Surrogate-model predictions

Crystal, Functional, Remark, Result
P42/mnm CoGa3(001) on Pnma TiB(001), ML-r²SCAN+rVV10, -, work of separation (WoS) 4.1 J m-2
MoC(101̄0) [P6̄m2]/Er(0001) [P6₃/mmc], ML-r²SCAN+rVV10, -, work of separation (WoS) 4.6 J m-2
interface between Ta(110) and anti-anatase-structured Mo₂N(101), ML-r²SCAN+rVV10, "this method has passed no lab check, and failed one on pairs that react", interfacial cleavage energy 4.9 J m-2
W(111) [Im3̄m]/Te₂O₅(100) [P2₁], ML-r²SCAN+rVV10, this method failed a lab check: work of separation, work of separation (WoS) 4.8 J m-2
RbCl(100) [Fm3̄m]/GaSe(0001) [P6₃/mmc], ML-r²SCAN+rVV10, -, work of separation (WoS) 0.2 J m-2
Mo₅Si₃(100) [I4/mcm]/PbSe(100) [Fm3̄m], ML-r²SCAN+rVV10, this method failed a lab check: work of separation, work of separation (WoS) 2 J m-2
P4/mmm BaNb7O9(001) on I-42d CuInTe2(110), ML-r²SCAN+rVV10, this method failed a lab check: work of separation, work of separation (WoS) 0.7 J m-2
IrSi(010) [Pnma]/Bi₂Ru₂O₇(111) [Fd3̄m], ML-r²SCAN+rVV10, -, work of separation (WoS) 2.8 J m-2
Im-3m Mo(110) on P-31m CaSb2O6(10-11), ML-r²SCAN+rVV10, this method failed a lab check: work of separation, work of separation (WoS) 2.9 J m-2
NbN(100) [Fm3̄m]/MgB₂(101̄1) [P6/mmm], ML-r²SCAN+rVV10, -, work of separation (WoS) 2 J m-2
Ba₂PdF₆(100) [Cmce]/Ba₂CaWO₆(001) [I4/m], ML-r²SCAN+rVV10, -, work of separation (WoS) 1.3 J m-2
Li₃Sb(110) [Fm3̄m]/AlInP₂(112) [P4̄m2] [zincblende (110)], ML-r²SCAN+rVV10, -, work of separation (WoS) 1 J m-2
BaPd(010) [Cmcm]/GeO₂(100) [P4₂/mnm], ML-r²SCAN+rVV10, this method failed a lab check: work of separation, work of separation (WoS) 1.2 J m-2
Fe₃C(010) [Pnma]/PtSn(101̄0) [P6₃/mmc], ML-r²SCAN+rVV10, -, work of separation (WoS) 3.1 J m-2
TaN(112̄0) [P6̄m2]/LaPd₃(111) [Pm3̄m], ML-r²SCAN+rVV10, -, work of separation (WoS) 3.4 J m-2
Tb(0001) [P6₃/mmc]/LiCl(100) [Fm3̄m], ML-r²SCAN+rVV10, this method failed a lab check: work of separation, work of separation (WoS) 0.4 J m-2